{"formula": "C13H10Br2N2O", "sg": "C2/c, monoclinic", "xc": "ML-HSE06 hybrid DFT", "high-frequency relative permittivity": 3.05}
{"formula": "BaSrCuO3(10-1) surface", "sg": "C2/m, monoclinic", "case": "from the bulk band edges", "xc": "ML-r2SCAN meta-GGA", "ionisation energy [eV]": 3.47}
{"formula": "Pt", "sg": "Fm-3m", "case": "dilute Ti solute", "xc": "ML-r2SCAN meta-GGA", "solution energy referenced to the solute's elemental chemical potential [eV]": -4.15}
{"formula": "MgHg2Se3", "sg": "Imm2, orthorhombic", "case": "hydrogen at an interstitial site", "xc": "ML-r2SCAN+rVV10 with HSE06 band edges", "remark": "further charges may be stable", "trap level Et − Ev (+/0) [eV]": 0.96}
{"formula": "Y2Se2Te", "sg": "Pnma, orthorhombic", "xc": "ML-HSE06 hybrid DFT", "high-frequency relative permittivity": 8.2}
{"formula": "CsRbCdSnTe4", "sg": "Fdd2, orthorhombic", "xc": "ML-HSE06 hybrid DFT", "estimated band gap Eg [eV]": 1.80}
{"formula": "Pr2Ni2Cd", "sg": "Cmmm, orthorhombic", "xc": "ML-r2SCAN+rVV10", "shear modulus of elasticity [GPa]": 26.1}
{"formula": "tetragonal BaTiO3(100) on an AlNbO4(110) substrate", "xc": "ML-r2SCAN+rVV10", "remark": "this method failed a lab check", "work of separation (WoS) [J m-2]": 1.54}
{"formula": "Sm3AgO", "sg": "Pnma", "case": "(021) surface", "xc": "ML-r2SCAN meta-GGA", "WF [eV]": 2.97}
{"formula": "Ga0.875In0.125N–In0.0625Al0.75Ga0.1875N heterointerface, coherently strained to (0001)-oriented GaN", "xc": "ML-HSE06+SOC", "remark": "this method failed a lab check", "band offset VBM(In0.125Ga0.875N) − VBM(In0.0625Al0.75Ga0.1875N) [eV]": 0.59}
{"formula": "Ca12CoRhO24", "sg": "R-3", "xc": "ML-r2SCAN meta-GGA", "shear modulus of elasticity [GPa]": 47.4}
{"formula": "CsNaZnS2", "sg": "C2/c", "xc": "ML-r2SCAN+rVV10", "average electron effective mass [m_e]": 0.29}
{"formula": "SnSe(100) (Pnma) covered by PtSe2(0001)", "xc": "ML-r2SCAN+rVV10 with HSE06 band edges", "remark": "this method failed a lab check", "Schottky barrier height for electrons [eV]": 0.85}
{"formula": "ML MoSe2/NbN(100) interface", "xc": "ML-r2SCAN+rVV10", "unrelaxed work of separation W_sep [J m-2]": 1.05}
{"formula": "TbGdAg4PdAu", "sg": "P3, trigonal", "xc": "ML-r2SCAN meta-GGA", "remark": "4f levels left out", "estimated band gap Eg [eV]": 0.00}
{"formula": "a-Mn24Si33Se43", "xc": "ML-r2SCAN+rVV10", "remark": "a learned potential made the glass", "mass per unit volume [g/cm^3]": 3.85}
{"formula": "potassium uranate (K2UO4)", "sg": "I4/mmm, tetragonal", "case": "niobium incorporated on the uranium sublattice", "xc": "ML-HSE06 hybrid DFT", "remark": "further charges may be stable", "trap level Et − Ev (0/−) [eV]": 1.57}
{"formula": "Zn4Sb2Te3(210) surface", "sg": "P222_1, orthorhombic", "xc": "ML-r2SCAN+rVV10", "ionisation energy [eV]": 5.11}
{"formula": "amorphous 64.9HfO2·32TiO2·3.1Ta2O5", "xc": "ML-r2SCAN+rVV10", "remark": "a learned potential made the glass", "formation energy per atom (E_form) [eV per atom]": -3.57}
{"formula": "Ca0.5Ba0.5TiO3–SrHfO3 heterointerface, coherently strained to (001)-oriented PbSnO3", "xc": "an ML model of a dielectric-dependent hybrid+SOC", "remark": "this method failed a lab check", "band offset CBM(SrHfO3) − CBM(Ba0.5Ca0.5TiO3) [eV]": 2.38}
{"formula": "a-Ga11Ge67Se7S15", "xc": "ML-r2SCAN with HSE06's shift", "remark": "a learned potential made the glass; this method failed a lab check", "estimated Tauc gap energy ET [eV]": 0.59}
{"formula": "BiNi2S2", "sg": "P63/mmc", "case": "(0001) surface", "xc": "ML-RPBE", "HCOO adsorption energy (RPBE) [eV]": 0.26}
{"formula": "Ti4WSb4", "sg": "I4/m", "xc": "ML-r2SCAN meta-GGA", "shear modulus of elasticity [GPa]": 43.4}
{"formula": "In0.3125Al0.3125Ga0.375N–Ga0.875Al0.125N heterointerface, coherently strained to (0001)-oriented ZnO", "xc": "ML-HSE06+SOC", "remark": "this method failed a lab check", "band offset CBM(Al0.125Ga0.875N) − CBM(In0.3125Al0.3125Ga0.375N) [eV]": 0.55}